Machine-learning estimates, not calculations

formula  symmetry  system  theory  result
HfO2  Pca21  C on O's site next to Lu on Hf's site  ML-estimated hybrid DFT (HSE06)  association energy for (C_O-Lu_Hf)⁰ formed from C_O⁺ + Lu_Hf⁻ (energy cost of separating the pair) 0.39 eV
4H-silicon carbide  P6₃mc, no. 186  defect pair of the Fe interstitial and Mg incorporated on the Si sublattice (Feᵢ–Mg_Si)  estimated hybrid DFT (HSE06)  association energy for (Mg_Si-Feᵢ)⁰ formed from Mg_Si⁻ + Feᵢ⁺ (energy cost of separating the pair) 2.07 eV